A fitted model's guesses for known or invented materials (not calculations)

We ran ML-r²SCAN on cubic SiPdCuZn [F-43m] and found that its mean sound speed is 2.27 km/s. We ran ML-r²SCAN on rhombohedral ordered Zr0.75Ti2.25Sn2Hg [R3m] and found that its mean sound speed is 2.73 km/s. We ran ML-r2SCAN+rVV10 on orthorhombic La2AuBi [Cmcm] and found that its mean sound speed is 1.72 km/s. When Ge2MnSc2S6 [C2/m] is calculated with ML-r²SCAN, the mean sound speed is 3.37 km/s.